tetragonal ordered CdGe0.5Si0.5P2 (space group I-4, no. 82), As at the Si position (As_Si); ML-HSE06 hybrid DFT (remark: further charges may be stable); transition level ε(0/-) measured from the VBM: 1.73 eV
crystalline TiZrC2–SiO2 interface; ML-r2SCAN meta-GGA (remark: a learned potential made the glass); rigid work of separation: 0.98 J/m2
Os (0001) bonded to La-terminated X1 oxyorthosilicate-type La2SiO5 (010); ML-r²SCAN+rVV10 with HSE06 band edges; electron barrier height: 2.72 eV
amorphous titanium-antimony-selenium-sulfur (12 at.% Ti, 25 at.% Sb, 18 at.% Se and 45 at.% S); ML-r²SCAN with HSE06's shift (remark: a learned potential made the glass; this method failed a lab check); estimated Tauc gap: 1.50 eV
orthorhombic CaSbO2Br (space group Cmcm, no. 63), (010) face; ML-r²SCAN+rVV10; specific surface energy: 0.47 J/m2
monoclinic MgGeAsP (space group Cc, no. 9), temperature: 300; ML-r2SCAN meta-GGA; average lattice thermal conductivity κL at room temperature without isotope scattering (Boltzmann transport equation, r2SCAN): 16.1 W m-1 K-1
triclinic AsSe (space group P1, no. 1), evaluated at temperature T = 300 K; ML-r2SCAN meta-GGA; kL (no isotope scattering): 0.77 W m-1 K-1
monoclinic LiInHfTeSe6 (space group C2, no. 5); ML-r²SCAN+rVV10; hole mass: 0.64 mₑ
K13Fe17O32 (space group I-4); ML-HSE06 hybrid DFT; estimated band gap: 2.85 eV
rhombohedral MgZnSiO4 (space group R3, no. 146), (2-1-16) face, from the bulk band edges; ML-HSE06 hybrid DFT; valence band maximum below the vacuum level: 8.36 eV
amorphous germanium-antimony-tellurium (2 at.% Ge, 21 at.% Sb and 77 at.% Te); ML-r²SCAN+rVV10 (remark: a learned potential made the glass); Young's modulus of elasticity: 20.7 GPa
monoclinic Mg6Ga2BiH4BrO4 (space group Cc, no. 9); ML-r²SCAN+rVV10; hole mass: 0.80 mₑ
CaNb2O6 (space group P21/c), interstitial H; an ML model of the study of a defect (r²SCAN, against HSE06's band edges, with one trapped carrier's self-interaction removed) (remark: further charges may be stable); defect formation energy E_f (EF at midgap, most favorable chemical potentials): -0.48 eV
a-Si32Zr4.3Ca3.2O29.6N30.8; ML-r²SCAN with HSE06's shift (remark: a learned potential made the glass; this method failed a lab check); estimated Tauc gap: 3.88 eV
Mg3CdTe4 (space group P-43m), Te migration by the interstitial mechanism, path: the easiest; ML-r²SCAN+rVV10 on a learned potential's paths; activation energy for migration: 0.30 eV
LiMg2Mo3B12 (space group P6/mmm), (0001) surface; ML-r2SCAN meta-GGA; vacuum work function: 3.31 eV
tetragonal Sc6RuAl (space group I4/mmm, no. 139); ML-r2SCAN meta-GGA; free-carrier plasma frequency: 2.07 eV
orthorhombic SrGa2O4 (space group Cmc2_1, no. 36); ML-r²SCAN+U and HSE06; static relative permittivity: 9.8
Pd3Pb on top of O-terminated diamond (001); ML-r²SCAN with HSE06 band edges (remark: this method failed a lab check); electron barrier height: 2.51 eV
PdAg (space group P4/mmm), (110) surface; ML-r²SCAN+rVV10; vacuum work function: 4.86 eV
triclinic Ba2MnF7 (space group P-1, no. 2), (3-12) face, from the bulk band edges; ML-HSE06 hybrid DFT; valence band maximum below the vacuum level: 7.95 eV
NiTiO3 (space group R-3), Ni migration by the vacancy mechanism, charge: 2, path: the easiest; ML-HSE06 on a learned potential's paths; activation energy for migration: 1.69 eV
tetragonal VSnPt2 (space group I-4m2, no. 119); ML-r2SCAN meta-GGA; free-carrier plasma frequency: 2.78 eV
tetragonal SrW4N5 (space group P4/mmm, no. 123), (110) face; ML-r²SCAN+rVV10; vacuum work function: 3.91 eV
cubic CaLaAsTe (space group F-43m, no. 216); ML-r²SCAN+rVV10; average linear thermal expansivity at room temperature: 11.6 ppm/K
Td-MoTe2/monolayer WSi2N4 junction; ML-r²SCAN+rVV10; unrelaxed W_sep: 0.27 J/m2
hexagonal Ni2Ge (space group P6_3/mmc, no. 194); ML-r2SCAN meta-GGA; compression modulus: 196 GPa
trigonal NaSrVF6 (space group P-31c, no. 163), (10-10) face; ML-r2SCAN meta-GGA; valence band maximum below the vacuum level: 4.27 eV
hexagonal ZnFe3In3GeO12 (space group P6_3mc, no. 186); ML-r²SCAN+U; G: 71 GPa
amorphous Sb89Sr11 oxynitride with 40% N; ML-r2SCAN meta-GGA (remark: a learned potential made the glass); ΔEf: -1.19 eV/atom
orthorhombic Hf6Sn9O20 (space group Cmme, no. 67); ML-r2SCAN meta-GGA; average linear thermal expansivity at room temperature: 6.0 ppm/K
trigonal PuBr2 (space group P-3m1, no. 164); ML-HSE06 hybrid DFT; estimated band gap: 0.05 eV